Estimated by a model fitted to DFT

compound	functional	remark	work of separation W_sep [J m-2]
MgB-terminated MgB₂ (10−14) covered by RuAl (110)	surrogate r2SCAN+rVV10	this method has passed no lab check, and failed one on pairs that react	3.13
Pm-3n Nb3Ge(110) on Pm-3m HoHg(100)	surrogate r2SCAN+rVV10	-	3.32
Fd-3m Ge(111) on R-3m Sr3P2O8(01-12)	surrogate r2SCAN+rVV10	-	0.68
bcc W (110)/YSi (010) stack	surrogate r2SCAN+rVV10	-	2.72